{"compound": "Pna21 LiB3O5(100) on P63/m Si3N4(10-10), fit 2", "method": "ML-r²SCAN+rVV10 with HSE06 band edges", "valence band discontinuity ΔE_v (positive if higher in LiB₃O₅) [eV]": -2.41}
{"compound": "film of F4̄3m gallium phosphide (110) on R3̄m BaGeCl₆ (112̄0)", "method": "ML-r²SCAN+rVV10 with HSE06 band edges", "valence band discontinuity ΔE_v (positive if higher in GaP) [eV]": 2.58}
{"compound": "film of F4̄3m zinc sulfide (110) on R3̄m cesium oxide (101̄4), lattice match 3", "method": "ML-r²SCAN+rVV10 with HSE06 band edges", "valence band discontinuity ΔE_v (positive if higher in ZnS) [eV]": -1.85}
{"compound": "film of Pm3̄m cesium chloride (110) on Pm3̄m strontium titanate (100), lattice match 3", "method": "ML-r²SCAN+rVV10 with HSE06 band edges", "valence band discontinuity ΔE_v (positive if higher in CsCl) [eV]": -0.47}